# Machine-learning estimates for real and hypothetical materials

## cubic KCl (100)/hexagonal Ru (0001), lattice match 2
ML-r2SCAN+rVV10 results
remark: this method failed a lab check
ideal work of separation: 0.60 J m-2

## monoclinic Cs2LiTl3Cl6 (C2/m)
ML-r2SCAN+rVV10 results
formation energy: -1.69 eV/atom

## (2 0 1) tetragonal Mo3Ge2 surface (P4/mbm)
ML-DFT (r2SCAN) results
surface energy γ: 1.50 J m-2

## Sb2PuF6 (R-3)
ML-HSE06+D3 results
estimated band-gap energy: 0.11 eV